ML estimates (not first-principles results)

| compound | symmetry | case | method | remark | result |
|---|---|---|---|---|---|
| melt-quenched amorphous B27.8Si13.1O41.4N17.7 | - | - | ML-DFT (r2SCAN) | a learned potential made the glass | zero-frequency dielectric constant 4.19 |
| GaN (000-1) contacted by Os | - | - | ML-DFT (r2SCAN) | - | energy per unit interface area 2.81 J/m^2 |
| amorphous Ta46Si28Sr26 oxynitride with 29% N | - | - | ML-hybrid DFT (HSE06) | a learned potential made the glass | predicted E_g including tail states 3.63 eV |
| a-Al0.8Si0.2O1.6 gate dielectric on Ge | - | - | ML-r2SCAN with hybrid band edges | a learned potential made the glass; this method failed a lab check | conduction band offset (Al0.8Si0.2O1.6 relative to Ge) 3.21 eV |
| RbLiZn2O3 | P4_2/mnm | H interstitial (H_i) | ML-hybrid DFT (HSE06) | further charges may be stable | E(1+/0) - E_VBM 3.33 eV |
| HfOSe | P2_13 | F atom occupying an O lattice site (F_O) | an ML model of the study of a defect (r2SCAN, against HSE06's band edges) | further charges may be stable | E_f(defect) at E_F = (E_V + E_C)/2 for the most favorable chemical potentials 0.00 eV |
| diamond (110) contacted by PtSi | - | - | ML-r2SCAN with HSE06 band edges | this method failed a lab check | Schottky barrier Φ_n 4.41 eV |
| B17H15N9 | P-4m2 | - | ML-hybrid DFT (HSE06) | - | predicted electronic band gap 2.17 eV |
| Ir (100)/single-layer ZrS2 | - | - | ML-r2SCAN+rVV10 with HSE06 band edges | this method failed a lab check | Schottky barrier Φ_n 0.75 eV |
| LuFe2Co | R-3m | - | ML-DFT (r2SCAN) | - | formation energy from the elements -0.13 eV atom⁻¹ |
| Ca2FeAg7H6F8 | P2 | - | ML-DFT (r2SCAN) | - | formation energy from the elements -1.36 eV atom⁻¹ |
| As-doped Cu at 500 K | - | - | ML-DFT (r2SCAN) | - | Gibbs free energy of grain boundary segregation -0.62 eV |
| Cu3VTe3S | R3m | interstitial H | an ML model of the study of a defect (r2SCAN+rVV10, against HSE06's band edges) | further charges may be stable | E_f(defect) at E_F = (E_V + E_C)/2 for the most favorable chemical potentials 1.62 eV |
| CuNi in contact with a-ZrO2 | - | - | ML-DFT (r2SCAN) | a learned potential made the glass; this method failed a lab check | effective gate work function φ_m,eff 4.24 eV |
| Ta2Nb6SiSbTe19 | Cm | - | ML-r2SCAN+rVV10 | - | predicted electronic band gap 0.00 eV |
| LaRh(BO3)2 | R-3 | - | ML-r2SCAN, quasi-harmonic to first order | - | r2SCAN-calculated average linear thermal expansivity at T = 300 K 3.2 ppm/K |